# Values estimated by a neural network for possibly hypothetical materials (not calculations)

formula & functional & remark & dens. [g/cm3] \\
\hline
glassy Te$_{24}$La$_{8.3}$Ti$_{2.4}$O$_{65.3}$ & ML-r2SCAN+rVV10 & a learned potential made the glass & 5.52 \\
amorphous gold-iron-boron (47 at.% Au, 29 at.% Fe and 24 at.% B) & ML-DFT-r2SCAN & a learned potential made the glass & 12.69 \\
amorphous cobalt-titanium-silicon (61 at.% Co, 19 at.% Ti and 20 at.% Si) & ML-DFT-r2SCAN & a learned potential made the glass & 7.10 \\
glassy Ta$_{20.4}$W$_{7.2}$O$_{72.5}$ & ML-r2SCAN+rVV10 & a learned potential made the glass & 6.79 \\
amorphous Ga8Te70Se22 & ML-r2SCAN+rVV10 & a learned potential made the glass & 5.43 \\
glassy tin-antimony-tellurium (6 at.% Sn, 21 at.% Sb and 73 at.% Te) & ML-r2SCAN+rVV10 & a learned potential made the glass & 5.92 \\
amorphous Hf74Ag16Ge10 oxide & ML-r2SCAN+rVV10 & a learned potential made the glass & 8.88 \\
amorphous Hf94Ge6 oxide & ML-r2SCAN+rVV10 & a learned potential made the glass & 9.21 \\
glassy gallium-indium-arsenic-selenium (38 at.% Ga, 7 at.% In, 24 at.% As and 31 at.% Se) & ML-r2SCAN+rVV10 & a learned potential made the glass & 5.17 \\
glassy zirconium-tellurium-selenium (14 at.% Zr, 24 at.% Te and 62 at.% Se) & ML-r2SCAN+rVV10 & a learned potential made the glass & 4.91 \\
amorphous cobalt-zirconium-silicon (79 at.% Co, 10 at.% Zr and 11 at.% Si) & ML-DFT-r2SCAN & a learned potential made the glass & 8.11 \\
glassy Nb$_{25.4}$Sc$_{4.5}$O$_{70.1}$ & ML-r2SCAN+rVV10 & a learned potential made the glass & 4.24 \\